formula, space group, system, method, remark, result
"amorphous Te-Se-Ge (30 at.% Se and 28 at.% Ge, balance Te)", -, -, ML-r2SCAN+rVV10, a learned potential made the glass, density ρ 4.91 g/cm^3
"Ibam SiS2(010) grown on P6_3/mmc LaSeF(10-14), fit 2", -, -, ML-r2SCAN+rVV10 with HSE06 band edges, -, valence band offset of SiS2 with respect to LaSeF -1.88 eV
1L ZrS2 contacted by Pd(111), -, -, ML-r2SCAN+rVV10, -, W_ad (unrelaxed) 1.60 J/m2
Ag3Tl, P4_2/mnm, "pair of Ag_Tl and Tl_Ag antisite defects, charge: 0", ML-DFT-r2SCAN, -, energy cost of swapping two nearby atoms 0.43 eV
Zn2Lu2O5, C2/c, -, ML-DFT-HSE06, -, predicted bandgap 4.00 eV
(001) Re4PS8Br2 surface, P-1, -, ML-r2SCAN+rVV10, -, surface formation energy 0.14 J/m2
P-4m2 AlInP2(100) [zincblende (110)] grown on Fm-3m GeTe(100), -, -, ML-r2SCAN+rVV10 with HSE06 band edges, -, valence band offset of AlInP2 with respect to GeTe -1.17 eV
BiScGeO5, C2/c, -, ML-DFT-r2SCAN, -, heat of formation -2.28 eV per atom
ZrOs/4H-SiC(0001), -, -, ML-r2SCAN with HSE06 band edges, this method failed a lab check, φ_Bn 1.34 eV
C14H12N2O6Zn, C2/c, -, ML-r2SCAN and r2SCAN+rVV10, -, optical dielectric constant 2.98
F-43m ScNiBi(110) on P4mm PbTiO3(100), -, -, ML-r2SCAN+rVV10 with HSE06 band edges, -, valence band offset of ScNiBi with respect to PbTiO3 2.82 eV
Co3Sb2Te2, Cm, -, ML-r2SCAN+rVV10, -, K_0 103 GPa